Neural-network predictions for possibly hypothetical materials:

tetragonal ScRu4B4 [I41/acd] by ML-r²SCAN -> ε2 at 3 eV excluding the intraband (Drude) term 19
Ge3AsTe4 [Imm2] by ML-r2SCAN+rVV10 -> ε2 at 3 eV excluding the intraband (Drude) term 10
orthorhombic Y6Mn6Co3Si12Ni3B2 [Cmm2] by ML-r²SCAN -> ε2 at 3 eV excluding the intraband (Drude) term 14
orthorhombic Ni3Ga2Si [Cmmm] by ML-r²SCAN -> ε2 at 3 eV excluding the intraband (Drude) term 11
ScLaB4 [P321] by ML-r²SCAN -> ε2 at 3 eV excluding the intraband (Drude) term 11
cubic RbRh3B [Pm-3m] by ML-r²SCAN -> ε2 at 3 eV excluding the intraband (Drude) term 10
tetragonal Rh5CuV4 [P4/mmm] by ML-r²SCAN -> ε2 at 3 eV excluding the intraband (Drude) term 25
Tb2Tc3Ga [R-3m] by ML-r²SCAN -> ε2 at 3 eV excluding the intraband (Drude) term 17